# Approximate values from a learned model

formula, symmetry, functional, predicted band gap Eg [eV]
Cu2F5, P21212, ML-HSE06, 1.60